Crystal & Space group & System & Theory & Remark & Result \\
\hline
Y2NiF3(110) surface & P4mm & - & ML-LDA & - & work function 3.02 eV \\
Ti2WB2 & P4_1 & - & ML-r²SCAN & - & bulk modulus 240 GPa \\
BaMgSbF & P4/nmm & (101) surface, from the bulk band edges & ML-HSE06 & - & ionization potential 3.94 eV \\
SrIrSiN & P4/nmm & - & ML-r²SCAN & - & shear modulus 69 GPa \\
Ca2PdCu(10-1) surface & P2_1/m & - & ML-r²SCAN & - & surface energy 0.68 J/m2 \\
Bi12RuO20 & I23 & - & ML-HSE06 & - & estimated band gap 1.82 eV \\
KAs2(101) surface & P2_1/c & - & ML-PBEsol & - & ionization potential 3.20 eV \\
SrNi2Cu2O7 & I4/mmm & - & ML-r2SCAN+U & - & estimated band gap 0.00 eV \\
TeSeO4 & Cc & F(O) defect, under the most favorable growth conditions for the defect & ML-r2SCAN with HSE06 band edges & further charges may be stable & formation energy with Fermi level in mid gap 0.76 eV \\
SiO2/HfO2 (amorphous, oxide dipole layer with Eu/Gd = 50/50) & - & - & ML-r²SCAN & a learned potential made the glass; this method failed a lab check; the HfO2 is largely crystalline & threshold shift -0.451 V \\
2L-Cr3Te4 & - & - & ML-r2SCAN+rVV10 & this method failed a lab check & work of separation 0.390 J/m² \\
Ca2Rh4SbAs3 & P-4m2 & - & ML-r²SCAN & - & bulk modulus 124 GPa \\
Cr3Ga/Si(111), with interfacial In & - & - & ML-r2SCAN with HSE06 band edges & this method failed a lab check & electron barrier 0.43 eV \\
non-crystalline aluminum strontium oxide (Al0.58Sr0.42O1.29) & - & - & ML-r²SCAN & a learned potential made the glass & static dielectric constant 10.3 \\
film of AgMg(110) on bismite-structured Bi2O3(−101) & - & - & ML-r2SCAN+rVV10 & this method failed a lab check & work of separation 0.97 J/m² \\
MgRuPd6 & P4/mmm & - & ML-r²SCAN & - & plasma frequency 3.92 eV \\